A fitted model's guesses for real and hypothetical materials

| formula | space group | case | functional | remark | result |
|---|---|---|---|---|---|
| Sr2CdS3 | Pnma, orthorhombic | Cd hopping between interstitial positions, ion charge: 2, path: the easiest | ML-HSE06 on a learned potential's paths | - | migration barrier Em 0.46 eV |
| InGaP (In content 62.5%)/Al0.625Ga0.375As0.625P0.375 heterojunction on Ge(110) | - | - | ML-HSE06 + spin-orbit coupling | this method failed a lab check | band offset VBM(first layer) − VBM(second layer) 0.08 eV |